Approximate values from a learned model for materials that may not exist

Calculations on MgHg4Se5 [P3m1] with ML-r2SCAN+rVV10 yield an elastic constant (C13) of 39 GPa.

Calculations on the Sr-Zn-In-Pd compound Sr2Zn3In6Pd12 [P4mm] with ML-r2SCAN yield an elastic constant (C13) of 85 GPa.

With ML-r2SCAN, we obtain for Sr3GeO5 [P4/ncc] an elastic constant (C13) of 45 GPa.

Calculations on HfSO4 [Cmcm] with ML-r2SCAN+U yield an elastic constant (C13) of 52 GPa.

Calculations on Cr2 Nb1 O24 P6 Ti3 [P1] with ML-r2SCAN+U yield an elastic constant (C13) of 91 GPa.

Calculations on the Ti-Cu-Au compound Ti4CuAu [P4/mmm] with ML-r2SCAN yield an elastic constant (C13) of 124 GPa.

Calculations on the Ca-W-Sn compound Ca3W4Sn2 [P-62m] with ML-r2SCAN yield an elastic constant (C13) of 46 GPa.

With ML-r2SCAN, we obtain for the Ni-Ir-Pd compound NiIr2Pd3 [Cmmm] an elastic constant (C13) of 187 GPa.

Calculations on the silver magnesium fluoride Ag6Mg3F14 [P3] with ML-r2SCAN yield an elastic constant (C13) of 54 GPa.

With ML-r2SCAN+rVV10, we obtain for the copper plutonium oxide CuPu2O3 [I4/mmm] an elastic constant (C13) of 71 GPa.

Calculations on Ce3MnC3 [P6/mmm] with ML-r2SCAN yield an elastic constant (C13) of 45 GPa.

Calculations on Rb3AsSn4 [Pmmn] with ML-r2SCAN yield an elastic constant (C13) of 7 GPa.

Calculations on the scandium aluminum tungsten nitride ScAl3WN6 [Cmce] with ML-r2SCAN yield an elastic constant (C13) of 120 GPa.

Calculations on the zinc platinum germanide Zn2PtGe [P6_3/mmc] with ML-r2SCAN yield an elastic constant (C13) of 77 GPa.

Calculations on F8 H9 Mo8 N4 P1 Zn1 [P4/nmm] with ML-r2SCAN+rVV10 yield an elastic constant (C13) of 56 GPa.

With ML-r2SCAN, we obtain for the uranium tungsten oxide U5W2O12 [C2/m] an elastic constant (C13) of 126 GPa.

With ML-r2SCAN, we obtain for the vanadium indium rhodium oxide V2InRh6O18 [P6_3mc] an elastic constant (C13) of 109 GPa.

Calculations on the barium yttrium tin oxide Ba2Y2SnO6 [P-6] with ML-r2SCAN yield an elastic constant (C13) of 52 GPa.

With ML-r2SCAN, we obtain for the Hf-V-Ru compound Hf3VRu4 [P-6m2] an elastic constant (C13) of 139 GPa.

Calculations on the barium manganese titanium oxide Ba3Mn2TiO9 [P-3m1] with ML-r2SCAN+U yield an elastic constant (C13) of 92 GPa.

With ML-r2SCAN, we obtain for the erbium molybdenum fluoride ErMoF6 [P312] an elastic constant (C13) of 40 GPa.

Calculations on NbV10CrW8 [C2/m] with ML-r2SCAN yield an elastic constant (C13) of 175 GPa.

Calculations on Ca3Cu2Sn4 [C2/m] with ML-r2SCAN yield an elastic constant (C13) of 29 GPa.

With ML-r2SCAN, we obtain for the calcium chromium palladium antimonide Ca2CrPdSb [Imm2] an elastic constant (C13) of 40 GPa.

With ML-r2SCAN, we obtain for the Zr-Ga-Sn-Pd compound Zr6Ga3Sn3Pd28 [P4/mmm] an elastic constant (C13) of 137 GPa.

With ML-r2SCAN, we obtain for Sc5Nb3CoRu [Pm] an elastic constant (C13) of 70 GPa.

With ML-r2SCAN, we obtain for the Sr-Zn-Au-In compound SrZnAu4In2 [R-3m] an elastic constant (C13) of 47 GPa.

Calculations on the scandium carbide Sc3C [R-3m] with ML-r2SCAN yield an elastic constant (C13) of 22 GPa.

With ML-r2SCAN, we obtain for the Sc-Al compound ScAl2 [P6/mmm] an elastic constant (C13) of 44 GPa.

Calculations on La3Nb6Mo2Pt12 [R-3m] with ML-r2SCAN yield an elastic constant (C13) of 121 GPa.

With ML-r2SCAN, we obtain for Ag2 N3 Te3 [Pmmm] an elastic constant (C13) of 13 GPa.

Calculations on Tb5Ti4GaCuW4 [P4/mmm] with ML-r2SCAN yield an elastic constant (C13) of 64 GPa.